Estimated by a model fitted to DFT

rhombohedral lanthanum aluminium oxide (R-3c), diffusion of interstitial germanium, doubly positive; estimated HSE; migration barrier 1.52 eV